ML estimates for real and hypothetical materials

When the a-SiO2/a-HfO2 interface with Ac–Sm oxide interlayer (cation ratio 75:25) is calculated with ML-r2SCAN meta-GGA (remark: a learned potential made the glass; this method failed a lab check; the HfO2 is largely crystalline), the threshold voltage shift is -0.57 V.
We ran ML-r2SCAN meta-GGA on amorphous SiO2/HfO2 with an oxide layer of 75% Be and 25% Ge (remark: a learned potential made the glass; this method failed a lab check; the HfO2 is largely crystalline) and found that its threshold voltage shift is 0.13 V.
When the a-SiO2/a-HfO2 interface with Ce–Ga oxide interlayer (cation ratio 75:25) is calculated with ML-r2SCAN meta-GGA (remark: a learned potential made the glass; this method failed a lab check; the HfO2 is largely crystalline), the threshold voltage shift is -0.41 V.
We ran ML-r2SCAN meta-GGA on amorphous SiO2/HfO2 with an oxide layer of 75% Ti and 25% Ca (remark: a learned potential made the glass; this method failed a lab check; the HfO2 is largely crystalline) and found that its threshold voltage shift is -0.27 V.
When a-SiO2/TaO_x/a-HfO2 (3.6×10¹⁴ Ta atoms/cm² in the interlayer) is calculated with ML-r2SCAN meta-GGA (remark: a learned potential made the glass; this method failed a lab check; the HfO2 is largely crystalline), the threshold voltage shift is -0.22 V.
We ran ML-r2SCAN meta-GGA on the a-SiO2/a-HfO2 interface with In–Ba oxide interlayer (cation ratio 75:25) (remark: a learned potential made the glass; this method failed a lab check; the HfO2 is largely crystalline) and found that its threshold voltage shift is -0.60 V.
When the a-SiO2/a-HfO2 interface with Ce–V oxide interlayer (cation ratio 75:25) is calculated with ML-r2SCAN meta-GGA (remark: a learned potential made the glass; this method failed a lab check; the HfO2 is largely crystalline), the threshold voltage shift is -0.47 V.
We ran ML-r2SCAN meta-GGA on the a-SiO2/a-HfO2 interface with Te–Pa oxide interlayer (cation ratio 75:25) (remark: a learned potential made the glass; this method failed a lab check; the HfO2 is largely crystalline) and found that its threshold voltage shift is -0.77 V.
We ran ML-r2SCAN meta-GGA on the a-SiO2/a-HfO2 interface with Pr–Ga oxide interlayer (cation ratio 75:25) (remark: a learned potential made the glass; this method failed a lab check; the HfO2 is largely crystalline) and found that its threshold voltage shift is -0.49 V.
We ran ML-r2SCAN meta-GGA on the a-SiO2/a-HfO2 interface with B–Sr oxide interlayer (cation ratio 50:50) (remark: a learned potential made the glass; this method failed a lab check; the HfO2 is largely crystalline) and found that its threshold voltage shift is -0.78 V.
When the a-SiO2/a-HfO2 interface with Ce–Dy oxide interlayer (cation ratio 75:25) is calculated with ML-r2SCAN meta-GGA (remark: a learned potential made the glass; this method failed a lab check; the HfO2 is largely crystalline), the threshold voltage shift is -0.46 V.
When amorphous SiO2/HfO2 with an oxide layer of 75% P and 25% Ca is calculated with ML-r2SCAN meta-GGA (remark: a learned potential made the glass; this method failed a lab check; the HfO2 is largely crystalline), the threshold voltage shift is -0.55 V.
When the a-SiO2/a-HfO2 interface with Lu–Sn oxide interlayer (cation ratio 75:25) is calculated with ML-r2SCAN meta-GGA (remark: a learned potential made the glass; this method failed a lab check; the HfO2 is largely crystalline), the threshold voltage shift is -0.20 V.
When amorphous SiO2/HfO2 with an oxide layer of 50% Pr and 50% W is calculated with ML-r2SCAN meta-GGA (remark: a learned potential made the glass; this method failed a lab check; the HfO2 is largely crystalline), the threshold voltage shift is -0.38 V.
We ran ML-r2SCAN meta-GGA on an amorphous SiO2/HfO2 gate stack with 10.9×10¹⁴ cations/cm² in its 50% Gd–50% La oxide dipole layer (remark: a learned potential made the glass; this method failed a lab check; the HfO2 is largely crystalline) and found that its threshold voltage shift is -0.56 V.
We ran ML-r2SCAN meta-GGA on the a-SiO2/a-HfO2 interface with Ta–Al oxide interlayer (cation ratio 75:25) (remark: a learned potential made the glass; this method failed a lab check; the HfO2 is largely crystalline) and found that its threshold voltage shift is -0.03 V.